These calculated values have been blurred a little, so none is exact

We ran approximate HSE06 on a single S atom replacing C and the O_i defect on neighbouring sites in 4H-SiC (remark: S_C–O_i(+2) is lower with its parts further apart) and found that its binding energy evaluated at the valence band's top is -0.07 eV. When substitutional B on the Ga site and substitutional In on the Ga site side by side in hexagonal GaN is calculated with approximate HSE06, the binding energy for B_Ga(+1) + In_Ga(0) → B_Ga–In_Ga(+1) is 0.49 eV. We ran approximate HSE06 on the Zr-on-Sc substitution as a nearest neighbour of Zr occupying one Sc site in cubic Sc2O3 (space group Ia-3) and found that its binding energy for E_F pinned at mid-gap is -0.31 eV. We ran approximate HSE06 on the N_S-P_S complex in molybdenite (MoS2) (space group P63/mmc) (remark: N_S–P_S(-2) has its parts in two layers) and found that its binding energy of the pair in charge state -2 is -0.09 eV. We ran approximate HSE06 on a nearest-neighbor pair of a Ta_Hf substitution and nitrogen in place of one oxygen atom in Hf0.5Zr0.5O2 in hafnia's polar orthorhombic form, with Hf and Zr in alternate (001) planes (remark: some electrons of N_O–Ta_Hf(-4) may be the host's own; some electrons of Ta_Hf(-3) may be the host's own) and found that its fixed-charge binding energy (q = -4) is -0.27 eV. We ran approximate HSE06 on a complex of gallium at an aluminum site and a La_Al substitution in sapphire (Al2O3) and found that its binding energy for Ga_Al(0) + La_Al(+2) → Ga_Al–La_Al(+2) is 0 eV. We ran approximate HSE06 on the Sc_Al-N_i pair in wurtzite AlN and found that its fixed-charge binding energy for Sc_Al(0) + N_i(-1) → Sc_Al–N_i(-1) is 1.16 eV. We ran approximate HSE06 on the C_O-F_O complex in polar orthorhombic HfO2 (remark: the host may rearrange around C_O–F_O(+5); C_O–F_O(+5) may not be converged; the host may rearrange around C_O(+4)) and found that its fixed-charge binding energy for C_O(+4) + F_O(+1) → C_O–F_O(+5) is -0.26 eV.